Within an ML model of a dielectric-dependent hybrid with spin–orbit coupling, K0.5Ag0.5TaO3/K0.5Na0.5NbO3 on Ba0.5Ca0.5HfO3(001) (remark: this method failed a lab check) is found to have a valence-band edge of K₀.₅Ag₀.₅TaO₃ above that of K₀.₅Na₀.₅NbO₃ of -0.1 eV.

Within an ML model of a dielectric-dependent hybrid with spin–orbit coupling, a β-(InₓGa₁₋ₓ)₂O₃ (x = 0.25)/β-AlₓIn₁₋ₓGaO₃ (x = 0.5) heterostructure, pseudomorphic on β-Al₀.₇₅Ga₁.₂₅O₃(010) (remark: this method failed a lab check) is found to have a valence-band edge of β-In₀.₅Ga₁.₅O₃ above that of β-Al₀.₅In₀.₅GaO₃ of -0.2 eV.

a BaTiO₃/BaₓPb₁₋ₓHfO₃ (x = 0.5) heterostructure, pseudomorphic on PbZr₀.₂₅Hf₀.₇₅O₃(001) was studied in an ML model of a dielectric-dependent hybrid with spin–orbit coupling (remark: this method failed a lab check), where its valence-band edge of BaTiO₃ above that of Ba₀.₅Pb₀.₅HfO₃ equals -0.1 eV.

Ba0.5Sr0.5Hf0.25Ge0.75O3/K0.5Na0.5TaO3 on Ba0.5Pb0.5Zr0.5Ge0.5O3(001) was studied in an ML model of a dielectric-dependent hybrid with spin–orbit coupling (remark: this method failed a lab check), where its valence-band edge of Ba₀.₅Sr₀.₅Hf₀.₂₅Ge₀.₇₅O₃ above that of K₀.₅Na₀.₅TaO₃ equals 0.2 eV.